Estimated by a model fitted to DFT

formula	symmetry	system	theory	remark	result
zinc-blende SiGe	-	H_i-Nb_Si, long-range-ordered alloy	estimated hybrid DFT (HSE06)	-	binding energy (positive if they attract) (Fermi level at the conduction band's bottom) 0.38 eV
zinc-blende GaP	F-43m	Ta on Ga's site next to a vacancy of Ga	ML-predicted hybrid DFT (HSE06)	-	binding energy (positive if they attract) (Ta_Ga(+2) + v_Ga(-1) → Ta_Ga–v_Ga(+1)) 1.12 eV
InGaZnO4	P2/m	Mg_In-Li_Zn, long-range-ordered alloy	ML-hybrid DFT (HSE06)	shallow levels aren't counted	transition level above valence band (+1/0) 0.29 eV
zinc-blende InP	-	diffusion of interstitial molybdenum, doubly positive	estimated hybrid DFT (HSE06)	-	migration barrier 1.21 eV
rutile SnO2	P42/mnm	K_i-Ca_Sn	surrogate hybrid DFT (HSE06)	-	binding energy (positive if they attract) (Ca_Sn(-1) + K_i(+1) → Ca_Sn–K_i(0)) 0.88 eV
wurtzite AlN	P63mc	vacancy of Al next to a vacancy of Al	ML-hybrid DFT (HSE06)	-	binding energy (positive if they attract) (Fermi level at the valence band's top) 0.52 eV
C-type Y2O3	-	Si_Y-Mg_Y	ML-hybrid DFT (HSE06)	-	binding energy (positive if they attract) (Mg_Y(-1) + Si_Y(+1) → Mg_Y–Si_Y(0)) 0.6 eV
HfO2	Pca21	Li_i-Mo_Hf	ML-predicted hybrid DFT (HSE06)	shallow levels aren't counted	transition level above valence band (-2/-3) 5.2 eV
wurtzite ZnO	P63mc	Re on Zn's site next to Si on Zn's site	ML-predicted hybrid DFT (HSE06)	shallow levels aren't counted	transition level above valence band (+5/+4) 0.55 eV
rhombohedral YOF	-	diffusion of interstitial calcium, doubly positive	surrogate hybrid DFT (HSE06)	-	migration barrier 1.84 eV
alpha-BeO	-	V_Be-Nb_Be	surrogate hybrid DFT (HSE06)	shallow levels aren't counted	transition level above valence band (+1/0) 3.64 eV
monoclinic Ga2O3	-	Li_i-Be_i	surrogate hybrid DFT (HSE06)	-	binding energy (positive if they attract) (Be_i(0) + Li_i(+1) → Be_i–Li_i(+1)) 0.31 eV